{"formula": "Ti2Pd3/GaN(0001) interface", "xc": "ML-r2SCAN with HSE06 band edges", "remark": "this method failed a lab check", "Schottky barrier height for electrons [eV]": 0.58}
{"formula": "cubic Ca3Bi2Ge3O12", "sg": "Ia-3d", "xc": "ML-DFT-r2SCAN", "predicted energy gap [eV]": 3.09}
{"formula": "rhombohedral RbTcO4 (rubidium pertechnetate)", "sg": "R3", "xc": "ML-PBE0", "electronic contribution to the dielectric constant": 2.32}
{"formula": "triclinic SrLaNb2O3N3", "sg": "P1", "xc": "ML-DFT-HSE06", "ε(0)": 58.5}
{"formula": "cubic TlAl13", "sg": "Fm-3c", "xc": "ML-DFT-r2SCAN", "bulk modulus B_0 [GPa]": 78}
{"formula": "Ti5Te4/GaN(10-10) interface", "xc": "ML-r2SCAN with HSE06 band edges", "remark": "this method failed a lab check", "Schottky barrier height for electrons [eV]": 0.55}
{"formula": "triclinic CoH16C8O2I2(010)", "sg": "P-1", "case": "from the bulk band edges", "xc": "ML-r2SCAN+rVV10", "ionization energy [eV]": 4.78}
{"formula": "monoclinic Gd3(BO3)2F3", "sg": "C2/c", "xc": "ML-DFT-HSE06", "predicted energy gap [eV]": 7.03}
{"formula": "KTa0.25Sb0.75O3/SrHf0.5Ge0.5O3 on BaTiO3(001)", "xc": "an ML model of a dielectric-dependent hybrid + spin-orbit coupling", "remark": "this method failed a lab check", "CBO (SrHf0.5Ge0.5O3 − KTa0.25Sb0.75O3) [eV]": 3.95}
{"formula": "monoclinic Ba5YS6", "sg": "C2/m", "xc": "ML-r2SCAN+rVV10", "plasma frequency [eV]": 2.47}
{"formula": "monoclinic Cu2CdGeTe2Se2", "sg": "C2", "case": "neutral Va_Te, Te-rich regime", "xc": "ML-DFT-r2SCAN", "defect formation energy [eV]": 1.76}
{"formula": "P0.6Al0.4O2.1/GaN", "xc": "ML-r2SCAN with hybrid band edges", "remark": "a learned potential made the glass; this method failed a lab check", "electron barrier height [eV]": 4.39}
{"formula": "tetragonal Ir2Pd8Ge", "sg": "I4mm", "xc": "ML-DFT-r2SCAN", "plasma frequency [eV]": 3.60}
{"formula": "Fm-3m CaF2(110)/Pnma GdAlO3(100) junction, lattice match 2", "xc": "ML-r2SCAN+rVV10", "remark": "this method failed a lab check", "ideal work of separation (W_sep) [J m⁻²]": 1.29}
{"formula": "a-As8S49Sb43", "xc": "ML-r2SCAN+D3", "remark": "a learned potential made the glass", "E_form [eV per atom]": -0.14}
{"formula": "trigonal Ba3O(OH)4", "sg": "P-3m1", "xc": "ML-r2SCAN+rVV10", "effective mass (holes) [m₀]": 3.4}
{"formula": "Sn in hcp Co at 400 K", "xc": "ML-DFT-r2SCAN", "Gibbs energy of GB segregation [eV]": -0.58}
{"formula": "monoclinic BiSc3S6", "sg": "P2_1/m", "xc": "ML-DFT-r2SCAN", "ε(0)": 44.4}
{"formula": "amorphous N79Sr21 oxide", "xc": "ML-DFT-r2SCAN", "remark": "a learned potential made the glass", "static dielectric constant": 8.1}
{"formula": "trigonal La5Sc3Ti3O18(11-20)", "sg": "P3", "xc": "ML-DFT-r2SCAN", "γ_surf [J m⁻²]": 1.25}
{"formula": "Pnnm Ti2Se(010) on P4/nmm TaMoN(001)", "xc": "ML-r2SCAN+rVV10", "remark": "this method failed a lab check", "ideal work of separation (W_sep) [J m⁻²]": 2.48}
{"formula": "rhombohedral CdAlAsSe", "sg": "R3m", "xc": "ML-HSE06 with spin-orbit coupling where it matters, averaged at 300 K, over all directions", "average hole effective mass (HSE06) [m₀]": 0.54}
{"formula": "orthorhombic W10Se19(010)", "sg": "Imm2", "xc": "ML-DFT-r2SCAN", "ionization energy [eV]": 5.04}
{"formula": "Ac2Ce6Zr3Cd9N20", "sg": "P-1", "xc": "ML-DFT-HSE06", "predicted energy gap [eV]": 2.18}